ML-r²SCAN predicts that the zinc beryllium sulfide ZnBeS2 in P3m1 has a band gap pressure coefficient of -14 meV/GPa.

ML-r²SCAN predicts that LaAg3Sb2S8 in C2/c has a band gap pressure coefficient of -14 meV/GPa.

ML-r²SCAN predicts that the rubidium sodium zinc phosphide Rb8Na3Zn12P15 in Pm has a band gap pressure coefficient of 7 meV/GPa.

ML-r²SCAN gives Ca4ZnSn3Pd4O16 in Cmcm a band gap pressure coefficient of 9 meV/GPa.

ML-r²SCAN gives the potassium europium copper fluoride KEuCu2F8 in I422 a band gap pressure coefficient of -2 meV/GPa.

ML-r²SCAN gives GeRuTe in P2_1/c a band gap pressure coefficient of 3 meV/GPa.

ML-r2SCAN+rVV10 gives Mg2Sc3InTe8 in Cc a band gap pressure coefficient of -34 meV/GPa.

ML-r²SCAN predicts that the terbium titanium vanadium nitride TbTiVN4 in P4_122 (remark: 4f levels left out) has a band gap pressure coefficient of -1 meV/GPa.

ML-r2SCAN+rVV10 predicts that C20H20N2NiO10 in P-1 has a band gap pressure coefficient of -78 meV/GPa.

ML-r²SCAN predicts that K4Li5Ta3TeSO14 in P2_1/c has a band gap pressure coefficient of 35 meV/GPa.

ML-r2SCAN+rVV10 gives La2BrCl5 in Pm a band gap pressure coefficient of 50 meV/GPa.

ML-r²SCAN predicts that Mg3Al3Ga4Te3Se9 in P-1 has a band gap pressure coefficient of -11 meV/GPa.

ML-r2SCAN+rVV10 predicts that the actinium silver platinum sulfide Ac3AgPtS7 in P6_3 has a band gap pressure coefficient of -18 meV/GPa.

ML-r²SCAN gives magnesium peroxide (MgO2) in Pna2_1 a band gap pressure coefficient of 25 meV/GPa.

ML-r²SCAN predicts that Ba10(PO4)6Se in P-3 has a band gap pressure coefficient of 26 meV/GPa.

ML-r2SCAN+rVV10 predicts that Ca3AsP2 in P-62m has a band gap pressure coefficient of -4 meV/GPa.